Compound, Space group, Theory, Result
CoNdSi, #194, ML-r2SCAN meta-GGA, resistivity scaling figure of merit ρλ for the best axis 16.1 ×10⁻¹⁶ Ω m²
weberite Sr2Sb2O7, -, ML-r2SCAN meta-GGA, Debye-averaged speed of sound 4.33 km s⁻¹